Rough figures, taken from calculations and perturbed at random

Formula; Symmetry; System; Functional; Remark; Result
C-type Sc2O3; -; pair made of a Si substitutional on Sc and a Si substitutional on Sc; approximate hybrid DFT (HSE06); some electrons of Si_Sc–Si_Sc(-4) may be the host's own; Eb (positive means attraction) for EF at the CBM 1.05 eV
wurtzite GaN; P63mc; Al on Ga's site next to interstitial H; approximate hybrid DFT (HSE06); -; (+1/−1) level relative to the valence band maximum 2.88 eV
monoclinic HfO2; -; pair made of a Zr substitutional on Hf and Cu in an interstitial position; approximate hybrid DFT (HSE06); -; (+1/−1) level relative to the valence band maximum 4.62 eV
h-BN; P63/mmc; pair made of a Si substitutional on B and a vacant B site; approximate hybrid DFT (HSE06); "Si_B–v_B(-3) may not be converged; Si_B–v_B(-4) may not be converged; at or just beyond a band edge in HSE06"; (−3/−4) level's depth below the conduction band minimum 0.03 eV